## Ba in Rh at 900 K
ML-r2SCAN results
free energy of segregation to grain boundaries: -2.12 eV

## Ba₇Bi₄O [No. 12], interstitial Mg
an ML model of the study of a defect (r2SCAN+rVV10, against HSE06's band edges) results
remark: further charges may be stable
defect's formation energy in mid-gap, under the growth that favours it: 0.29 eV